Surrogate-model predictions

{"compound": "hexagonal SrAg5(0001) on top of cubic CoSi2(111)", "method": "estimated r2SCAN+rVV10", "work of separation per unit area [J/m^2]": 2.17}
{"compound": "tetragonal BaMoO4(112) on top of orthorhombic K2Se3(010)", "method": "estimated r2SCAN+rVV10", "work of separation per unit area [J/m^2]": 0.45}
{"compound": "cubic Rb2SnCl6(100) on top of rhombohedral BaNiF6(10-10)", "method": "estimated r2SCAN+rVV10", "work of separation per unit area [J/m^2]": 0.45}
{"compound": "Pnma Ni2Ge(001) on P-421c Pd4S(100)", "method": "estimated r2SCAN+rVV10", "work of separation per unit area [J/m^2]": 3.61}
{"compound": "CuPd(110) coating on TaN-terminated tungsten carbide-structured TaN(10−11)", "method": "estimated r2SCAN+rVV10", "remark": "this method has passed no lab check, and failed one on pairs that react", "interface separation energy [J/m^2]": 3.14}
{"compound": "Ba(110) on LaOCl(001) (matlockite structure)", "method": "estimated r2SCAN+rVV10", "remark": "this method failed a lab check: a work of adhesion's change between two substrates", "interface separation energy [J/m^2]": 0.47}
{"compound": "orthorhombic Ag3Sn(100) on top of SiC(111)B (F-43m)", "method": "estimated r2SCAN+rVV10", "remark": "this method failed a lab check: work of separation", "work of separation per unit area [J/m^2]": 2.7}
{"compound": "cubic LiBr(100) on top of monoclinic Pb2O3(10-1)", "method": "estimated r2SCAN+rVV10", "work of separation per unit area [J/m^2]": 0.56}
{"compound": "cubic TlBr(110) on top of cubic Y2Ti2O7(110)", "method": "estimated r2SCAN+rVV10", "work of separation per unit area [J/m^2]": 0.45}
{"compound": "tetragonal PtS(001) on top of orthorhombic PtO2(010)", "method": "estimated r2SCAN+rVV10", "work of separation per unit area [J/m^2]": 1.28}
{"compound": "orthorhombic AuSn4(010) on top of cubic ZrMo2(111)", "method": "estimated r2SCAN+rVV10", "work of separation per unit area [J/m^2]": 3.56}
{"compound": "fcc Pt(110) on top of orthorhombic Ba2PdF6(100)", "method": "estimated r2SCAN+rVV10", "remark": "this method failed a lab check: work of separation", "work of separation per unit area [J/m^2]": 0.97}
{"compound": "tetragonal ZrO2(001) on top of rhombohedral CuAlO2(01-12)", "method": "estimated r2SCAN+rVV10", "work of separation per unit area [J/m^2]": 1.49}
{"compound": "hexagonal CaIn2P2(10-12) on top of ε-ZnO2H2(010)", "method": "estimated r2SCAN+rVV10", "work of separation per unit area [J/m^2]": 1.08}
{"compound": "Sc(0001) coating on zinc blende-structured BN(110)", "method": "estimated r2SCAN+rVV10", "remark": "this method failed its lab check", "interface separation energy [J/m^2]": 2.6}
{"compound": "Be(0001) on ReB2(10−10) (rhenium diboride structure)", "method": "estimated r2SCAN+rVV10", "remark": "this method has passed no lab check, and failed one on pairs that react", "interface separation energy [J/m^2]": 4.41}
{"compound": "cubic CdS(100) on top of tetragonal Ba2PbO4(001)", "method": "estimated r2SCAN+rVV10", "work of separation per unit area [J/m^2]": 0.84}
{"compound": "rhombohedral SbI3(01-12) on top of tetragonal Ca3BN3(110)", "method": "estimated r2SCAN+rVV10", "work of separation per unit area [J/m^2]": 0.48}
{"compound": "hexagonal Zr5Al3C(10-10) on top of rhombohedral RbLuO2(0001)", "method": "estimated r2SCAN+rVV10", "remark": "this method failed a lab check: work of separation", "work of separation per unit area [J/m^2]": 0.44}
{"compound": "P63/mmc Pt2Si3(0001) on I4/mmm MoSi2(110)", "method": "estimated r2SCAN+rVV10", "work of separation per unit area [J/m^2]": 3.16}
{"compound": "fcc Pb(111) on top of rhombohedral KHoS2(0001)", "method": "estimated r2SCAN+rVV10", "remark": "this method failed a lab check: work of separation", "work of separation per unit area [J/m^2]": 0.21}
{"compound": "cubic LuS(100) on top of α-Ti3SiC2(0001)", "method": "estimated r2SCAN+rVV10", "work of separation per unit area [J/m^2]": 2.72}
{"compound": "P-3m1 TiSe2(0001) on P21/m MoTe2(001)", "method": "estimated r2SCAN+rVV10", "work of separation per unit area [J/m^2]": 0.37}
{"compound": "α-Ga(111) on top of hexagonal Hf2S(10-10)", "method": "estimated r2SCAN+rVV10", "work of separation per unit area [J/m^2]": 2.19}
{"compound": "cubic MgAu(110) on top of hexagonal Sr(10-10)", "method": "estimated r2SCAN+rVV10", "work of separation per unit area [J/m^2]": 1.44}
{"compound": "hexagonal CuS(0001) on top of orthorhombic VB(111)", "method": "estimated r2SCAN+rVV10", "work of separation per unit area [J/m^2]": 2.41}
{"compound": "Pm-3m HoRh(110) on P212121 Ag2SiO3(001)", "method": "estimated r2SCAN+rVV10", "remark": "this method failed a lab check: work of separation", "work of separation per unit area [J/m^2]": 3}
{"compound": "Pm-3m LaB6(111) on I4/mmm Ba2SnO4(001)", "method": "estimated r2SCAN+rVV10", "remark": "this method failed a lab check: work of separation", "work of separation per unit area [J/m^2]": 0.76}
{"compound": "β-WP2(010) on top of 6H SiC(10-10)", "method": "estimated r2SCAN+rVV10", "remark": "this method failed a lab check: work of separation", "work of separation per unit area [J/m^2]": 3.49}
{"compound": "C15 MgCu2(100) on top of cubic LaNi2(110)", "method": "estimated r2SCAN+rVV10", "work of separation per unit area [J/m^2]": 2.54}
{"compound": "cubic FeNi3(111) on top of tetragonal FeNi(100)", "method": "estimated r2SCAN+rVV10", "work of separation per unit area [J/m^2]": 4.33}
{"compound": "P-3m1 PtSe2(0001) on P63/mmc Tc(0001)", "method": "estimated r2SCAN+rVV10", "work of separation per unit area [J/m^2]": 1.91}